Estimates, from a fitted model

For each compound: ML-estimated static dielectric constant; ML-estimated thermal conductivity λ [W/mK]; ML-estimated formation enthalpy [eV/atom]; ML-estimated bandgap [eV]; ML-estimated bulk modulus [GPa]
Cu₂Ru₃SeO₁₀: 17 5.1 -1.01 0.61 198
P2₁/c Zn₂ScLiO₆: 12 3.21 -1.99 3.66 120
Ba4SrZnGe2O10: 15 1.51 -2.74 4.64 85
P4bm Sr₂TiGe₂O₈: 20 1.78 -2.77 4.36 80
RbK5Be8O11: 7.5 2.53 -2.54 5.46 61
Co0.0105Cu3NPd0.1645: 12 3.02 0.16 1.25 125
PbZr₀.₄Hf₀.₆O₃: 170 1.56 -2.71 3.53 113
NbLuSr₂S₆: 26 1.05 -1.92 1.48 68
MnFeCa₂O₅: 17 4.29 -2.55 1.66 133
Pb0.31Mg0.69TiO3: 100 2.34 -3.01 3.36 131
Nb₂CaSr₃O₉: 33 2.12 -3.25 3.88 124
Fe₃Mn₂Sm₃Te₁₁: 23 0.92 -0.82 0.21 35.9
BaTi₀.₆Sn₀.₄O₃: 44 3.87 -3.10 3.22 154
PbMo₂CaO₆: 30 2.66 -2.16 0.66 148
PbBiFeO₅: 30 2.16 -1.29 1.69 93
PrInO2.85S0.15: 22 2.94 -2.80 3.65 155
Cu₂B₃As₄F₃₃: 3.5 1.68 -2.35 4.60 13.4
Pt₂Ho₂O₇: 13 5.8 -2.24 2.08 218
Pbcn Ti0.25Zr0.25Mn0.25Sn0.2375Ge0.0125O2: 30 2.97 -2.72 2.28 190
BaCaPr2O5: 25 1.41 -3.43 4.53 107
PbTi0.72Hf0.28O3: 200 1.59 -2.58 3.79 81
La₀.₆Nd₁.₄O₃: 26 2.06 -3.73 4.87 129
SrBiO₅P: 17 1.63 -2.50 3.74 67
Dy₂HoClO₄: 12 3.31 -3.71 5.28 104